Q: What does ML-HSE give for the point defect N_{O} in monoclinic BaW₂TeO₉ (P2₁, No. 4) (remark: further charges may be stable)?
A: The charge-state transition level (+/0) referenced to the VBM is 1.58 eV.

Task: estimate the ML-r²SCAN result for the Al₃Au/ZrO₂ interface (remark: a learned potential made the glass; this method failed a lab check).
Answer: WF_eff 3.62 eV

Q: What does ML-r²SCAN, from the Fermi surface give for La6AgPdRhC (P4mm)?
A: The average plasma frequency ω_p is 2.80 eV.

Task: estimate the ML-r²SCAN+rVV10 with HSE06 band edges result for an I4/mmm SnF₄(001)/F4̄3m TmNiSb(110) junction (remark: 4f levels left out).
Answer: barrier height for holes going from SnF₄ to TmNiSb -5.45 eV

Q: What does ML-r²SCAN give for amorphous SiO2/HfO2 with an oxide layer of 75% Dy and 25% Eu (remark: a learned potential made the glass; this method failed a lab check; the HfO2 is largely crystalline)?
A: The threshold voltage shift is -0.406 V.

Q: What does ML-r²SCAN+rVV10 with HSE06 band edges give for Pna21 ZnSiN2(100) on F-43m SiGe(110), fit 2?
A: The barrier height for holes going from ZnSiN₂ to SiGe is -2.39 eV.

Q: What does ML-r²SCAN+U give for rhombohedral Co₅CuO₈ (R3̄m, No. 166) (absolute temperature 300 K)?
A: The k_L (no isotope scattering) is 43 W/m·K.

Task: estimate the ML-HSE06 + spin-orbit coupling result for AlAs0.4375P0.5625/Al0.25Ga0.75As on GaAs(110) (remark: this method failed a lab check).
Answer: barrier height for holes going from AlAs₀.₄₃₇₅P₀.₅₆₂₅ to Al₀.₂₅Ga₀.₇₅As -0.63 eV

Q: What does ML-r²SCAN with HSE06's shift give for amorphous S-Ge-Te (20 at.% Ge and 11 at.% Te, balance S) (remark: a learned potential made the glass; this method failed a lab check)?
A: The estimated Tauc band gap is 1.81 eV.

Task: estimate the ML-RPBE result for the (112̄3) surface plane of hexagonal AlTa₄S₈ (P6̄m2, No. 187).
Answer: energy of sulfur adsorption with the revised Perdew–Burke–Ernzerhof (RPBE) functional -1.07 eV

Q: What does ML-r²SCAN+rVV10 with HSE06 band edges give for an Ibam SiSe₂(010)/P4₂/mnm SnO₂(110) junction, lattice match 2?
A: The barrier height for holes going from SiSe₂ to SnO₂ is 2.36 eV.

Task: estimate the ML-r²SCAN result for tetragonal Ta₂MgPt (P4₂/mmc, No. 131).
Answer: B_0 183 GPa

Task: estimate the ML-RPBE result for the (131) surface plane of orthorhombic VIr₂Zn₂ (Cmmm, No. 65).
Answer: workfunction 4.61 eV

Q: What does ML-r²SCAN and r²SCAN+rVV10 give for Ca3In2As4 (C2/c)?
A: The static ε_r is 21.4.

Q: What does ML-r²SCAN+rVV10 give for YSe₃ in bilayer form (remark: this method failed a lab check)?
A: The separation energy per unit area is 0.372 J m-2.

Q: What does ML-HSE06 + spin-orbit coupling give for InP₁₋ₓSbₓ (x = 0.8125)/In₀.₃₁₂₅Al₀.₅Ga₀.₁₈₇₅As, coherently strained to (110)-oriented InAs (remark: this method failed a lab check)?
A: The barrier height for holes going from InP₀.₁₈₇₅Sb₀.₈₁₂₅ to In₀.₃₁₂₅Al₀.₅Ga₀.₁₈₇₅As is 0.83 eV.

Task: estimate the ML-r²SCAN result for hexagonal MgNi₃Si₂ (P6₃/mmc, No. 194).
Answer: formation energy per atom -0.45 eV atom⁻¹

Q: What does ML-r²SCAN give for F-doped Cu at 800 K?
A: The free energy of grain boundary segregation is -0.90 eV.

Task: estimate the ML-r²SCAN+rVV10 result for orthorhombic GeSe₃S (Pna2₁, No. 33).
Answer: estimated energy gap 1.55 eV

Q: What does ML-r²SCAN give for the (101̄0) surface plane of hexagonal La₃AgSnS₇ (P6₃, No. 173) (from the bulk band edges)?
A: The IP is 5.68 eV.

Task: estimate the ML-r²SCAN result for tetragonal YMg₂Ga₉ (P4/mmm, No. 123).
Answer: intraband plasma energy at the r2SCAN level 7.20 eV

Q: What does ML-HSE give for the point defect N_{O} in rhombohedral Ba₉Y₂Si₆O₂₄ (R3̄, No. 148) (remark: further charges may be stable)?
A: The charge-state transition level (+/0) referenced to the VBM is 1.14 eV.

Task: estimate the ML-RPBE result for the (110) surface of Rh2Ti3Se7S (Cmmm).
Answer: energy of oxygen adsorption with the revised Perdew–Burke–Ernzerhof (RPBE) functional 0.42 eV

Task: estimate the ML-r²SCAN result for amorphous silicon tantalum scandium oxide (Ta/(Si+Ta+Sc) = 0.34, Sc/(Si+Ta+Sc) = 0.18) (remark: a learned potential made the glass).
Answer: formation energy per atom (ΔE_f) -3.05 eV atom⁻¹

Q: What does ML-HSEsol give for KGaTe2 (I-42d)?
A: The estimated energy gap is 2.08 eV.

Q: What does ML-r²SCAN+rVV10 with HSE06 band edges give for Si₃N₄(0001) (α-silicon nitride structure) covered by Sn(100)?
A: The Φ_Bn is 4.04 eV.

Task: estimate the ML-HSE result for the (010) surface plane of orthorhombic CaCoTe₂O₈ (Cmmm, No. 65) (from the bulk band edges).
Answer: IP 7.46 eV

Task: estimate the ML-DD-RSH-CAM result for Mn on Li's site in LiTaO3 (P213) (remark: further charges may be stable).
Answer: charge-state transition level (+/0) referenced to the VBM 6.05 eV

Q: What does ML-HSE06 + spin-orbit coupling give for HgₓCd₁₋ₓTe (x = 0.5625)/CdₓMg₁₋ₓTe (x = 0.4375), coherently strained to (001)-oriented Zn₀.₃₇₅Cd₀.₆₂₅Te (remark: this method failed a lab check)?
A: The barrier height for electrons going from Hg₀.₅₆₂₅Cd₀.₄₃₇₅Te to Cd₀.₄₃₇₅Mg₀.₅₆₂₅Te is 1.20 eV.

Q: What does ML-r²SCAN give for Ir as a dilute alloying solute in tetragonal Sn (I4₁/amd, No. 141)?
A: The enthalpy of solution from the pure element is 0.24 eV.

Task: estimate the ML-HSE06 + spin-orbit coupling result for In₀.₀₆₂₅Al₀.₆₈₇₅Ga₀.₂₅Sb/In₀.₅Al₀.₅As₀.₇₅Sb₀.₂₅, coherently strained to (001)-oriented GaSb (remark: this method failed a lab check).
Answer: barrier height for holes going from In₀.₀₆₂₅Al₀.₆₈₇₅Ga₀.₂₅Sb to In₀.₅Al₀.₅As₀.₇₅Sb₀.₂₅ 0.31 eV

Q: What does ML-r²SCAN give for the (101) surface plane of monoclinic Sc₂Pd₅Sb₃ (C2/c, No. 15)?
A: The workfunction is 4.35 eV.